Calculated results with some random noise added

| Compound | Space group | System | Functional | Remark | Result |
|---|---|---|---|---|---|
| bixbyite In2O3 | Ia-3 | Mg_In-F_i pair | approximate HSE06 | Mg_In–F_i(0) can rearrange into a lower defect; Mg_In–F_i can rearrange into a lower defect; F_i can rearrange into a lower defect | binding energy for all-neutral constituents 0.37 eV |
| monoclinic HfO2 | - | Ca substituting for Hf next to Sn on the Hf site | approximate HSE06 | - | stabilization energy of the pair in Ca_Hf(-2) + Sn_Hf(0) → Ca_Hf–Sn_Hf(-2) 0.07 eV |
| hafnon, HfSiO4 | - | N on O's site next to Ti on Hf's site | approximate HSE06 | - | pair binding energy at total charge -1 0.69 eV |
| quartz (SiO2) | P3221 | 1NN complex of a single Ga atom replacing Si with N on the O sublattice | approximate HSE06 | - | complex binding energy, Ga_Si(0) + N_O(0) → Ga_Si–N_O(0) 1.58 eV |
| hexagonal La2O3 | - | O_i defect with Al substituting for La as its nearest neighbour | approximate HSE06 | - | reaction energy gain for Al_La(+1) + O_i(0) → Al_La–O_i(+1) 0.68 eV |
| zinc-blende InP | - | Zn occupying one In site immediately neighbouring Mg at a site normally held by In | approximate HSE06 | - | binding energy (attraction positive) for Mg_In(-1) + Zn_In(-1) + 2 h⁺ → Mg_In–Zn_In(0) 0.47 eV |
| monoclinic ZrO2 | P21/c | N on the O site next to a Sc atom occupying a Zr site | approximate HSE06 | - | binding energy associated with N_O(+2) + Sc_Zr(-1) → N_O–Sc_Zr(+1) 0.95 eV |
| zinc-blende ZnS | - | Al-on-Zn substitution adjacent to the Zn monovacancy | approximate HSE06 | - | binding energy (attraction positive) for Al_Zn(+1) + v_Zn(-2) → Al_Zn–v_Zn(-1) 1.34 eV |
| alpha-Al2O3 | - | Ca_Al-Ge_Al pair | approximate HSE06 | - | charge-conserving binding energy for Ca_Al(-1) + Ge_Al(+1) → Ca_Al–Ge_Al(0) 0.79 eV |
| β-Ga2O3 | - | substitutional Mg on the Ga site paired with Ge on the Ga sublattice at nearest-neighbour distance | approximate HSE06 | - | binding energy when E_F lies at mid-gap 0.58 eV |
| diamond | - | complex of a B_C substitution and Mg at a C site | approximate HSE06 | - | binding energy (positive if they attract) (B_C(-1) + Mg_C(+1) + h⁺ → B_C–Mg_C(+1)) 3.19 eV |
| wurtzite ZnO | P63mc | Na_Zn-V_O complex | approximate HSE06 | a level of Na_Zn may be missing | binding energy with pair and constituents neutral 1.86 eV |
| bixbyite Y2O3 | - | nearest-neighbor pair of Ge in place of one Y atom and Al replacing an Y atom | approximate HSE06 | some electrons of Al_Y–Ge_Y(-5) may be the host's own; Al_Y–Ge_Y(-5) may not be converged; some electrons of Ge_Y(-3) may be the host's own | energy lowering upon pairing, Al_Y(-1) + Ge_Y(-3) + e⁻ → Al_Y–Ge_Y(-5) 0.48 eV |
| zinc-blende GaAs | - | Si_Ga substitutional defect as a nearest neighbour of Si occupying one Ga site | approximate HSE06 | - | binding energy for E_F pinned at mid-gap -0.28 eV |
| 4H-SiC | P63mc | Si occupying one C site as a nearest neighbour of a single Al atom replacing Si | approximate HSE06 | - | binding energy (attraction positive) for Al_Si(-1) + Si_C(+1) → Al_Si–Si_C(0) 1.09 eV |
| germanium | - | P on the Ge site paired with P at a Ge site | approximate HSE06 | - | stabilization energy of the pair in P_Ge(+1) + P_Ge(+1) + e⁻ → P_Ge–P_Ge(+1) 0.18 eV |